Machine-learning estimates for real and hypothetical materials (not simulated directly)

| compound | symmetry | theory | remark | result |
|---|---|---|---|---|
| cubic BaSnO₃(100) contacted by cubic CoSi₂(110), lattice match 3 | - | ML-r²SCAN+rVV10 with HSE06 band edges | this method failed a lab check | Schottky barrier height for electrons -0.32 eV |
| Ba₂TaSe₂S₂ | I4/mmm | ML-r²SCAN+rVV10 | - | plasma frequency 2.59 eV |
| cesium thioantimonate(V) | Pnma | ML-r²SCAN+rVV10 | without LO-TO splitting | top zone-centre optical mode 392 cm⁻¹ |
| (110) SnGeSb surface | I4/mmm | ML-r²SCAN | - | E_ads(F) from r2SCAN -0.59 eV |
| LaMo(BO3)2 | R-3 | ML-r²SCAN+U | - | predicted energy gap 3.84 eV |
| C₁₃H₁₄BClN₄S₄ | P1̄ | ML-r²SCAN+rVV10 | - | me* 6.0 m₀ |
| HfCd₃Te₃Pb₆O₂₀ | C2/m | ML-r²SCAN | - | static relative permittivity 52.1 |
| K4Be6CuF18 | Pnma | ML-HSE06 | - | predicted energy gap 5.09 eV |